Surrogate-model predictions

| Formula | Theory | Remark | Work of separation [J/m²] |
|---|---|---|---|
| Fd-3m TiW(100) [bcc (100)] on Fm-3m CaTe(100) | ML-r2SCAN+rVV10 | this method failed a lab check: work of separation | 1.4 |
| NiSb(10-10) on a Ru7B3(10-10) substrate | ML-r2SCAN+rVV10 | - | 2.6 |
| Mn2Au(001) on a HoTe(100) substrate | ML-r2SCAN+rVV10 | - | 1.8 |
| Bi(0001) in contact with α-silicon nitride-type Si3N4(10−10) | ML-r2SCAN+rVV10 | this method failed its lab check | 0.7 |
| Mo(100) on a Nb2B3(010) substrate | ML-r2SCAN+rVV10 | - | 6.9 |
| Cs2Se3(110) on a KNdS2(0001) substrate | ML-r2SCAN+rVV10 | - | 0.4 |
| ScTe(10-10) on a Sr2PdO3(001) substrate | ML-r2SCAN+rVV10 | this method failed a lab check: work of separation | 0.3 |
| KAgO(101) on a Ba2MgWO6(111) substrate | ML-r2SCAN+rVV10 | - | 0.9 |